Estimated by a model fitted to DFT

estimated HSE06 predicts that a nearest-neighbor pair of a Co interstitial and a P atom occupying a C site in 4H-SiC has a binding energy (positive if they attract) (between neutral defects) of 0.77 eV.

estimated HSE06 gives a single Li atom replacing Si and one Li atom in an interstitial position side by side in α-quartz SiO2 a E_B (neutral) of 7.71 eV.

surrogate HSE06 gives a nearest-neighbor pair of a C_i interstitial and a Ge atom occupying an Al site in wurtzite AlN a binding energy (positive if they attract) (Fermi level at the valence band's top) of -2.65 eV.

ML-predicted HSE06 gives the nearest-neighbour configuration of a vacancy on the Zr sublattice and substitutional P on the Zr site in HfZrO4 in Pc (an ordered alloy) a neutral binding energy of 4.09 eV.

surrogate HSE06 gives a complex of a Cu interstitial and an O atom at an interstitial site in cubic GaAs a binding energy for Cu_i(+1) + O_i(0) → Cu_i–O_i(+1) of 0.25 eV.

ML-predicted HSE06 predicts that niobium replacing a gallium atom beside carbon in place of one oxygen atom in beta-Ga2O3 in C2/m has a fixed-charge binding energy (q = 0) of 1.51 eV.

surrogate HSE06 predicts that one Be atom in an interstitial position immediately neighbouring the Y_Ga substitutional defect in wurtzite GaN has a binding energy of the complex formed via Y_Ga(0) + Be_i(+2) → Y_Ga–Be_i(+2) of 0.37 eV.

ML-estimated HSE06 predicts that a complex of interstitial K and an interstitial Fe atom at nearest-neighbour separation in bulk 2H-MoS2 has an energy gain upon Fe_i(+1) + K_i(+1) → Fe_i–K_i(+2) of -0.31 eV.

ML-estimated HSE06 gives a Co atom at an interstitial site paired with a Cu atom at an interstitial site in silicon a complex binding energy, Co_i(0) + Cu_i(0) → Co_i–Cu_i(0) of 0.64 eV.

surrogate HSE06 gives a Mg_Al substitution paired with manganese on the aluminum site in rhombohedral LaAlO3 a binding energy (attraction positive) for Mg_Al(-1) + Mn_Al(0) → Mg_Al–Mn_Al(-1) of 0.14 eV.

ML-estimated HSE06 predicts that a hydrogen interstitial beside tantalum at a silicon site in β-Si3N4 has a binding energy, neutral complex from neutral partners of 3.05 eV.

ML-predicted HSE06 predicts that the Zr_Al-Cu_i pair in theta-Al2O3 has a binding energy of the -2 complex of 0.85 eV.